Estimates for ideal, clean interfaces

film of BN(110) [F4̄3m] on Ga₂O₃(011̄2) [R3̄c]; estimated r²SCAN+rVV10; work of separation W_sep: 1.21 J m⁻²